1. HfTi2B6 (Pca21): ML-r2SCAN meta-GGA resistivity ρ at 300 K 9 μΩ-cm
2. BaTiGe3O9 (P-6c2), Ti on Ba's site, in the growth that favours it most: ML-r2SCAN with HSE06 band edges (remark: further charges may be stable) ΔH_f (E_F = E_VBM + E_g/2) 1.9 eV
3. amorphous AsTeS (atomic ratio As:Te:S = 19:43:38): ML-r2SCAN+rVV10 (remark: a learned potential made the glass) tensile modulus 17 GPa
4. GaAs0.4375P0.5625/In0.3125Al0.3125Ga0.375As0.125P0.875 on In0.25Al0.75As(001): ML-HSE06+SOC (remark: this method failed a lab check) valence band lineup (GaAs0.4375P0.5625 measured from In0.3125Al0.3125Ga0.375As0.125P0.875) 0.4 eV